Estimates, from a fitted model

Each compound, then its ML-estimated volume per atom [Å^3]
HgZn2Ge2CN6, 12.84
Cr2Nd5K3Se6S6, 25.4
V2CoP2Li8O14, 9.90
Ti6AgZn5Se27, 23.4
Mn2As4SeO14, 13.14
SrP5H20NO22, 9.88
Ag6Ba2Cu4O12W, 14.71
FeEuSiP2O10, 12.06